Calculated results with some random noise added

{"compound": "tetragonal SrTiO3", "system": "substitutional Nb on the Ti sublattice paired with a vacancy on the O site", "method": "approximate HSE06", "remark": "sensitive to the host's soft mode; the perfect host can distort, which the reference lacks", "binding energy for all-neutral constituents [eV]": -0.69}
{"compound": "diamond", "system": "S-on-C substitution paired with S occupying one C site at nearest-neighbour distance", "method": "approximate HSE06", "remark": "S_C–S_C(+3) may not be converged", "binding energy (positive if they attract) (S_C(+1) + S_C(+2) → S_C–S_C(+3)) [eV]": -1.85}
{"compound": "monoclinic HfO2", "space_group": "P21/c", "system": "substitutional Y on the Hf site with an extra Cu atom between lattice sites as its nearest neighbour", "method": "approximate HSE06", "binding energy of the pair in charge state -2 [eV]": 0.46}
{"compound": "wurtzite GaN", "space_group": "P63mc", "system": "complex of an interstitial N atom and the Fe_Ga substitutional defect at nearest-neighbour separation", "method": "approximate HSE06", "fixed-charge binding energy (q = -1) [eV]": 0.5}
{"compound": "bulk hexagonal BN", "system": "vacant N site as a nearest neighbour of the B monovacancy", "method": "approximate HSE06", "remark": "v_B can rearrange into a lower defect", "binding energy (positive if they attract) (v_B(-1) + v_N(0) → v_B–v_N(-1)) [eV]": 5.81}
{"compound": "cubic Y2O3", "system": "nearest-neighbor pair of N replacing an O atom and Al substituting for Y", "method": "approximate HSE06", "binding energy evaluated at the host's own trapped hole's level [eV]": 0.81}
{"compound": "MgO", "space_group": "Fm-3m", "system": "F occupying one O site adjacent to a single F atom replacing O", "method": "approximate HSE06", "binding energy for E_F pinned at the conduction band's bottom [eV]": 0.65}
{"compound": "β-Ga2O3", "space_group": "C2/m", "system": "Al_Ga substitutional defect and a vacancy on the O sublattice side by side", "method": "approximate HSE06", "remark": "Al_Ga–v_O(+2) has rearranged away from the named sites", "complex binding energy with E_F at mid-gap [eV]": -0.1}
{"compound": "rutile SnO2", "system": "nearest-neighbour configuration of the Ga_Sn substitutional defect and N on the O sublattice", "method": "approximate HSE06", "complex binding energy for total charge -1 [eV]": -0.19}
{"compound": "monoclinic ZrO2", "system": "Ta on Zr's site next to a vacancy of O", "method": "approximate HSE06", "binding energy of the neutral pair [eV]": 0.54}
{"compound": "zinc-blende GaAs", "system": "S_As-Si_Ga complex", "method": "approximate HSE06", "energy lowering upon pairing, S_As(+1) + Si_Ga(+1) → S_As–Si_Ga(+2) [eV]": 0.05}
{"compound": "4H-SiC", "system": "1NN complex of the Cl-on-C substitution with a single As atom replacing Si", "method": "approximate HSE06", "fixed-charge binding energy for As_Si(+1) + Cl_C(+1) → As_Si–Cl_C(+2) [eV]": 0.77}
{"compound": "quartz (SiO2)", "space_group": "P3221", "system": "complex of a single C atom replacing Si and a single Si vacancy at nearest-neighbour separation", "method": "approximate HSE06", "remark": "C_Si–v_Si(-2) has rearranged away from the named sites; the host may rearrange around C_Si–v_Si(-2); C_Si–v_Si(-2) may not be converged; C_Si–v_Si can rearrange into a lower defect; the host may rearrange around v_Si(-2)", "binding energy (attraction positive) for C_Si(0) + v_Si(-2) → C_Si–v_Si(-2) [eV]": 1.18}
{"compound": "α-Al2O3", "space_group": "R-3c", "system": "substitutional F on the O sublattice next to an O atom at an interstitial site", "method": "approximate HSE06", "remark": "the host may rearrange around F_O–O_i(+1)", "complex binding energy for total charge +1 [eV]": 0.26}
{"compound": "rhombohedral LaAlO3", "system": "V_O defect paired with the Hf_Al substitutional defect at nearest-neighbour distance", "method": "approximate HSE06", "binding energy (Fermi level at mid-gap) [eV]": -1.27}
{"compound": "cuprite Cu2O", "system": "substitutional Cl on the O sublattice paired with a Zn atom occupying a Cu site", "method": "approximate HSE06", "remark": "the host may rearrange around Cl_O–Zn_Cu(-1); the host may rearrange around Cl_O(-1)", "binding energy of the complex formed via Cl_O(-1) + Zn_Cu(0) → Cl_O–Zn_Cu(-1) [eV]": 0.67}
{"compound": "hexagonal La2O3", "space_group": "P-3m1", "system": "nearest-neighbor pair of an O_i interstitial and Zr on the La site", "method": "approximate HSE06", "binding energy (positive if they attract) (Zr_La(+1) + O_i(0) → Zr_La–O_i(+1)) [eV]": 0.5}
{"compound": "crystalline InGaZnO4, with Ga and Zn ordered in rows", "system": "Mg on Zn's site next to interstitial H", "method": "approximate HSE06", "binding energy (positive if they attract) (Mg_Zn(0) + H_i(+1) → Mg_Zn–H_i(+1)) [eV]": 0.06}
{"compound": "bixbyite In2O3", "space_group": "Ia-3", "system": "complex of a Zr_In substitution and a vacancy on the O site", "method": "approximate HSE06", "complex binding energy with E_F at the host's own trapped hole's level [eV]": -0.88}
{"compound": "ZrSiO4", "space_group": "I41/amd", "system": "O monovacancy paired with P occupying one Si site at nearest-neighbour distance", "method": "approximate HSE06", "binding energy (positive if they attract) (P_Si(-1) + v_O(0) → P_Si–v_O(-1)) [eV]": 1.45}
{"compound": "HfZrO4", "space_group": "Pc", "system": "substitutional Ta on the Hf site and the V_Hf defect side by side, an ordered alloy", "method": "approximate HSE06", "remark": "the host may rearrange around Ta_Hf–v_Hf(+1); v_Hf(0) can rearrange into a lower defect; the host may rearrange around v_Hf(0); v_Hf can rearrange into a lower defect", "fixed-charge binding energy for Ta_Hf(+1) + v_Hf(0) → Ta_Hf–v_Hf(+1) [eV]": 0.46}
{"compound": "β-Si3N4", "system": "carbon at a nitrogen site next to substitutional phosphorus on the silicon sublattice", "method": "approximate HSE06", "binding energy in the neutral charge state [eV]": 4.04}
{"compound": "quartz-type GeO2", "system": "empty O lattice site next to substitutional N on the O site", "method": "approximate HSE06", "remark": "N_O–v_O(0) has rearranged away from the named sites", "charge-neutral pair binding energy [eV]": 0.65}
{"compound": "wurtzite AlN", "space_group": "P63mc", "system": "Ge_Al-S_N complex", "method": "approximate HSE06", "binding energy with the Fermi level at the conduction band's bottom [eV]": 1.56}